- trigonal Cu2GaMg (No. 157): ML-DFT (r2SCAN) volume 14.7 Å³ per atom
- LaSi2ON3 (R-3m): ML-hybrid DFT (HSE06) predicted band gap with spin-orbit coupling 3.82 eV
- tetragonal PtMoZn2 (No. 123): ML-DFT (r2SCAN) interband ε2 (1.25 eV) 32.9
- monoclinic Ge2SSe (No. 3): ML-r²SCAN+rVV10 and r²SCAN largest shear thickness coupling k2 4.6 %
- orthorhombic Ta5Fe (No. 65): ML-DFT (r2SCAN) elastic constant (C12) 157 GPa
- tetragonal Zr2CuLuO (No. 123): ML-DFT (r2SCAN) spin polarisation of current -7 %
- orthorhombic SrNp3KS6 (No. 26): ML-r²SCAN shifted to the HSE06 gap+SOC onset of direct absorption at 1 per μm 1.28 eV
- Cr4ZnN (C2/c): ML-DFT (r2SCAN) states at the Fermi level 0.286 per eV per atom
- Sc4Cr3Ru2Au27 (P42/mmc): ML-DFT (r2SCAN) mean sound speed 1.61 km/s
- orthorhombic BaLuCuSe3 (No. 62), T = 300 K: ML-r²SCAN+rVV10 frequency below which heat is carried (90%) 93 cm-1
- monoclinic CaYMgTaO6 (No. 9): ML-r²SCAN shifted to the HSE06 gap predicted onset above band gap 0.120 eV
- In3GaP4 (P-43m): ML-hybrid DFT (HSE06) predicted band gap with spin-orbit coupling 1.51 eV